## LuMgAlO4 in Pnma
ML-DFT-HSE06 results
high-frequency dielectric constant: 3.2

## film of NiGe(101) on CaSc2O4(001)
ML-r2SCAN+rVV10 with HSE06 band edges results
remark: this method failed a lab check
n-type barrier height: 1.8 eV